{"compound": "BaGeTeO6", "space_group": "P312", "system": "interstitial O", "method": "ML-r²SCAN with HSE06 band edges", "remark": "further charges may be stable", "charge-state transition level (-/0) referenced to the VBM [eV]": 3.62}
{"compound": "K₂Mn₃Se₄O₁₂(010)", "space_group": "P1̄, triclinic", "system": "from the bulk band edges", "method": "ML-HSE06 hybrid DFT", "valence band maximum below the vacuum level [eV]": 5.45}
{"compound": "amorphous Nb59Si41 oxide", "method": "ML-r²SCAN+rVV10", "remark": "a learned potential made the glass", "energy of formation [eV/atom]": -2.88}
{"compound": "Sc4BCl6", "space_group": "Pbam", "system": "(311) surface", "method": "ML-RPBE", "RPBE adsorption energy of COOH [eV]": -1.02}
{"compound": "C20H12Cd3N14Se6", "space_group": "P-1", "system": "(110) surface", "method": "ML-r²SCAN+rVV10", "surface energy per unit area [J/m²]": 0.21}
{"compound": "Ga₂Ca₃O₆", "space_group": "I4/mmm, tetragonal", "method": "ML-r2SCAN meta-GGA", "direction-averaged coefficient of linear thermal expansion (CLTE) at room temperature [ppm/°C]": 13.1}
{"compound": "ZnGd₂H₂SeS₆O₂", "space_group": "P1̄, triclinic", "method": "ML-r2SCAN meta-GGA", "elastic shear modulus [GPa]": 17.1}
{"compound": "Au₆Zr₅C₄(0001)", "space_group": "P3̄m1, trigonal", "method": "ML-r2SCAN meta-GGA", "work function Φ [eV]": 4.31}
{"compound": "Au₃RuLa₄(102)", "space_group": "P4/mmm, tetragonal", "method": "ML-r2SCAN meta-GGA", "work function Φ [eV]": 2.80}
{"compound": "Bi₅MoSn₁₀", "space_group": "I422, tetragonal", "method": "ML-r2SCAN meta-GGA", "plasma energy [eV]": 2.99}
{"compound": "VScSeS₅", "space_group": "Pm, monoclinic", "method": "ML-r²SCAN+rVV10", "isotope-pure κ_ph at room temperature, averaged over directions (BTE, r2SCAN) [W/(m K)]": 4.9}
{"compound": "Ni₂Zr₃HfAs₂", "space_group": "P3m1, trigonal", "method": "ML-r2SCAN meta-GGA", "plasma energy [eV]": 2.60}
{"compound": "Bi₄Zn₂Se₅S₃", "space_group": "P2₁, monoclinic", "method": "ML-r²SCAN+rVV10", "elastic shear modulus [GPa]": 19.0}
{"compound": "Ni₈CoAlScZr", "space_group": "P3̄m1, trigonal", "method": "ML-r2SCAN meta-GGA", "plasma energy [eV]": 2.57}
{"compound": "Tl2Hg3F8", "space_group": "Pm", "method": "ML-r2SCAN meta-GGA", "elastic shear modulus [GPa]": 9.6}
{"compound": "Ba₃SbN(101̄1)", "space_group": "P6₃/mmc, hexagonal", "method": "ML-r²SCAN+rVV10", "surface energy per unit area [J/m²]": 0.66}